crystal, method, remark, separation work [J/m²]
Cu(001)/Ti-ended 312 MAX-type Ti3SiC2(0001), ML-r2SCAN+rVV10, this method failed a lab check, 4.23
Mg(0001) on YB6(111) (calcium hexaboride structure), ML-r2SCAN+rVV10, this method failed a lab check, 1.27
K(110)/X1 oxyorthosilicate-type La2SiO5(100), ML-r2SCAN+rVV10, this method failed a lab check, 0.53
Pt(111)/pseudobrookite-type Ta3N5(011), ML-r2SCAN+rVV10, this method failed a lab check, 1.82
Ir(111) on WC-ended W2C(110) (ζ-Fe2N structure), ML-r2SCAN+rVV10, this method failed a lab check, 4.91
Ni(111)/scheelite-type BaWO4(101), ML-r2SCAN+rVV10, this method failed a lab check, 0.63
Pb(111) on ZrC(110) (rock salt structure), ML-r2SCAN+rVV10, this method failed a lab check, 2.29
Tl(0001)/scheelite-type SrMoO4(112), ML-r2SCAN+rVV10, this method failed a lab check, 0.41
W(110)/rutile-type SnO2(110), ML-r2SCAN+rVV10, this method failed a lab check, 2.58
Mg(0001)/rock salt-type ZrC(110), ML-r2SCAN+rVV10, this method failed a lab check, 2.87
Pt3Sn(111)/ζ-Fe2N-type W2C(111), ML-r2SCAN+rVV10, this method failed a lab check, 3.55
Al(001)/Ta-ended ε-Fe2N-type Ta2N(10−11), ML-r2SCAN+rVV10, this method failed a lab check, 3.95
Li(110)/rock salt-type LiF(001), ML-r2SCAN+rVV10, this method failed a lab check, 0.22
Sb(0001)/pseudobrookite-type Ta3N5(110), ML-r2SCAN+rVV10, this method failed a lab check, 0.48
NiAl(110)/C-ended antiperovskite-type Ti3AlC(111), ML-r2SCAN+rVV10, this method failed a lab check, 3.74
Hf(0001)/CuAl2-type Ta2B(101), ML-r2SCAN+rVV10, this method failed a lab check, 4.46
Na(110)/C-ended ζ-Fe2N-type W2C(110), ML-r2SCAN+rVV10, this method failed a lab check, 1.50
CoAl(110)/TiAl-ended antiperovskite-type Ti3AlN(001), ML-r2SCAN+rVV10, this method failed a lab check, 3.50
Na(110)/Al2O3(100) (β-gallia type), ML-r2SCAN+rVV10, this method failed a lab check, 0.30
V(110) on Ta-ended Ta2N(10−11) (ε-Fe2N structure), ML-r2SCAN+rVV10, this method failed a lab check, 4.82
Ce(001)/CrB-type VB(111), ML-r2SCAN+rVV10, this method failed a lab check, 3.43
RuAl(110)/rock salt-type VN(001), ML-r2SCAN+rVV10, this method failed a lab check, 2.50
Cu(111)/fluorite-type SrF2(110), ML-r2SCAN+rVV10, this method failed a lab check, 0.44
Al3Sc(111)/thortveitite-type Sc2Si2O7(110), ML-r2SCAN+rVV10, this method failed a lab check, 0.84
Zn(0001)/M′-fergusonite-type YTaO4(010), ML-r2SCAN+rVV10, this method failed a lab check, 0.42
CuPd(110)/BaO-ended cubic perovskite-type BaTiO3(001), ML-r2SCAN+rVV10, this method failed a lab check, 0.82
Pt3Sn(111) on B2O3(01−11) (trigonal boria structure), ML-r2SCAN+rVV10, this method failed a lab check, 0.36
Ni(001)/rock salt-type TiN(001), ML-r2SCAN+rVV10, this method failed a lab check, 2.90
Cu3Au(111)/zircon-type YPO4(100), ML-r2SCAN+rVV10, this method failed a lab check, 0.71
W(110)/B-ended aluminium diboride-type VB2(0001), ML-r2SCAN+rVV10, this method failed a lab check, 5.74
Ta(110)/scheelite-type CaMoO4(112), ML-r2SCAN+rVV10, this method failed a lab check, 2.18
Bi(0001)/BaO-ended cubic perovskite-type BaZrO3(001), ML-r2SCAN+rVV10, this method failed a lab check, 0.32